Machine-learning estimates, not calculations

{"compound": "Pm-3m PrMg(100) on P4/mmm NbIr(101)", "method": "estimated r2SCAN+rVV10", "ideal work of separation [J/m2]": 2.95}
{"compound": "NaI(110) [Fm3̄m]/MgAl₂O₄(110) [Fd3̄m]", "method": "estimated r2SCAN+rVV10", "ideal work of separation [J/m2]": 0.57}
{"compound": "P-62m TaN(10-10) on P63/mmc V2GaC(0001)", "method": "estimated r2SCAN+rVV10", "ideal work of separation [J/m2]": 5.94}
{"compound": "YPt₂(100) [Fd3̄m]/Cu₂ZnSnS₄(100) [I4̄]", "method": "estimated r2SCAN+rVV10", "remark": "this method failed a lab check: work of separation", "ideal work of separation [J/m2]": 2.99}